Estimated by a model fitted to DFT

Compound & Functional & Remark & Work of separation W$_{sep}$ [J m-2] \\
\hline
BiInO$_{3}$(100) with an ilmenite-type CaSnO$_{3}$(10-14) overlayer & surrogate r2SCAN+rVV10 & - & 1.88 \\
Ga$_{2}$Te$_{5}$(100) with a HfTe$_{2}$(0001) overlayer & surrogate r2SCAN+rVV10 & this method failed a lab check: work of separation & 0.21 \\
Ti$_{3}$AlC(100) with an Ac(100) overlayer & surrogate r2SCAN+rVV10 & - & 2.2 \\
YF$_{3}$(010) with a DyH$_{2}$(110) overlayer & surrogate r2SCAN+rVV10 & this method failed a lab check: work of separation & 0.79 \\
rhombohedral Al$_{2}$O$_{3}$(0001) with a Mg$_{3}$Sb$_{2}$(0001) overlayer & surrogate r2SCAN+rVV10 & - & 2.15 \\
ZrSe$_{3}$(001) with a K$_{3}$OI(110) overlayer & surrogate r2SCAN+rVV10 & - & 0.33 \\
AgGaTe$_{2}$(110) with a HfC(100) overlayer & surrogate r2SCAN+rVV10 & this method failed a lab check: work of separation & 0.72 \\
Pm-3m LaCd(110) on P63/mmc Hf(10-10) & surrogate r2SCAN+rVV10 & - & 2.51 \\
ZnSnSb$_{2}$(110) with a KDyS$_{2}$(10-14) overlayer & surrogate r2SCAN+rVV10 & - & 0.5 \\
NaF(100) with a Fe$_{2}$B(101) overlayer & surrogate r2SCAN+rVV10 & this method failed a lab check: work of separation & 0.62 \\
I-42d AgInTe2(001) on Pnnm CaBr2(010) & surrogate r2SCAN+rVV10 & - & 0.38 \\
Ta$_{4}$N$_{5}$(100) with a TiSb$_{2}$(101) overlayer & surrogate r2SCAN+rVV10 & - & 2.11 \\